Estimates, from a fitted model

For each compound: ML-estimated band gap [electron volts]; ML-estimated volume modulus [GPa]; ML-estimated highest phonon frequency [cm⁻¹]
Ge2S is 1.0 34.2 325
gallium oxide bromide is 4.3 28.9 769
H2Dy2Ti3O10 is 3.5 149 1735
ISe is 1.7 9.6 228
Rb2Cd3(B4S7)4 is 3.0 28.7 881
Ca2WO5 is 3.9 105 889
Cd3.76Hg0.24GeS6Zn0.005 is 2.5 45.4 391
BiPdSbSe6 is 0.57 39.7 246
K4(HfSe5)3 is 1.9 24.7 271
rhombohedral Sc0.8TlGa0.2Se2 (#166) is 1.0 44.3 260
Rb2FeAgCl6 is 1.8 27.6 308
BeSnSb2 is 0.52 55 500
Ta2GeTe4 is 0.13 50 244
CuI2 is 1.5 17.6 184
Rb2NaScI6 is 2.8 13.2 208
monoclinic Ba2ZnP2 (#8) is 1.3 43.0 287